Throughout this document, values are a machine-learned model's estimates of what the named functional would produce, not calculations or measurements. Some random noise has been added.

We report the ML-estimated r2SCAN segregation energy (best interface site versus semiconductor bulk, negative values favour pile-up) for one Al atom in an interstitial position at the plane of contact between LaB6 and Si(001) (remark: an idealized interface) as about -2.18 eV.
What does ML-estimated HSE06 give for the pair dissociation energy (energy needed to split the neutral pair into isolated neutral defects) of the Ag-on-Si substitution next to substitutional Cd on the Si site in SiGe? 0.4 eV.
For a single Na interstitial placed at the amorphous Al2Mg2O5-on-Si(001) interface (remark: an idealized interface; a learned potential made the glass), the minimum segregation energy (interface minus semiconductor interior, at the most favourable site) at the ML-estimated r2SCAN level of theory is -2.9 eV.
For one Pt atom in an interstitial position added to the vacancy-dopant cluster As2V in silicon (remark: all defects neutral), the interstitial trapping energy at the ML-estimated HSE06 level of theory is 3.6 eV.
Property: interface segregation energy; system: Be at a site normally held by Si at the Si(001) face beneath a layer of Ta2B (remark: an idealized interface); ML-estimated r2SCAN value: -2.2 eV.
Checked the ML-estimated HSE06 total association energy (energy released when the vacancy and all dopants come together, all species neutral) for a dopant-vacancy complex of composition TeSnV in Ge and got 2.9 eV.
For Ta occupying one Si site in the first coordination shell of Ta at a site normally held by Si in silicon, the ML-estimated HSE06 neutral binding energy (referenced to the two isolated neutral defects, positive if pairing is favoured) is 2.5 eV.
In the ML-estimated r2SCAN+rVV10 description of the Ag(111)/Ta-ended aluminium diboride-type TaB2(0001) interface with 8.7 O atoms per square nanometre (remark: this method has passed no lab check, and failed one on pairs that react), the work of separation is about 1.52 J/m2.
If you need the bulk-to-interface transfer energy (dopant energy at the best interface site minus that in the semiconductor) for interstitial C at the Er/Si(001) interface (remark: an idealized interface), ML-estimated r2SCAN gives -3.41 eV.
System: the O-on-Si substitution and one Hf atom in place of a host Si atom on neighbouring sites in silicon; functional: ML-estimated HSE06; pair stabilization energy (energy saved by combining two neutral defects into a neutral complex): 2.76 eV.
We consider Co at an interstitial site at an interface site in the YS/SiGe(001) stack (remark: an idealized interface), for which the ML-estimated r2SCAN interfacial dopant segregation energy is about -0.5 eV.
If ML-estimated r2SCAN is used for Bi occupying one Ge site at the interface that Ge(001) forms with Pt3Sn (relaxed from COD 1523555) (remark: an idealized interface), the resulting interfacial segregation energy is about -1.1 eV.
The predicted segregation energy (dopant energy at the best interface site minus that inside the semiconductor) for interstitial B at the interface between NiSi2 and Si(110) (remark: an idealized interface), using ML-estimated r2SCAN, is -1.8 eV.
Checked the ML-estimated r2SCAN solute segregation energy (energy with the dopant at its preferred interface site less that with it in the semiconductor) for an extra Cl atom between lattice sites in the interfacial region of Au/Ge(110) (remark: an idealized interface) and got -2.9 eV.
